At the ML-r²SCAN level, Sc2TiAl4Ge4 (space group Pmm2, no. 25) shows a real part of the dielectric constant at a wavelength of 633 nm of 2.8.
According to ML-r²SCAN, Ca5ScZn6 (space group P-62m, no. 189) has a real part of the dielectric constant at a wavelength of 633 nm of -6.1.
At the ML-r²SCAN level, CaMg4Ga2 (space group Cmmm, no. 65) shows a real part of the dielectric constant at a wavelength of 633 nm of -10.9.
At the ML-r²SCAN level, PdZnO2 (space group P4/mmm, no. 123) shows a real part of the dielectric constant at a wavelength of 633 nm of 5.4.